ML-r2SCAN predicts that rhombohedral Sc₂IrZn₁₆ (R3m, No. 160) has an E_f of -0.25 eV per atom.
ML-r2SCAN predicts that monoclinic NbBr₂Cl₂F (P2₁/m, No. 11) has an E_f of -1.67 eV per atom.